Estimates, from a fitted model

Ca₃Sb₂P₄O₁₆'s room-temperature ML-estimated band gap is 4.3 eV.

Typical ML-estimated atomic volume of NiSiAs (P4/nmm, tetragonal): 14.8 Å³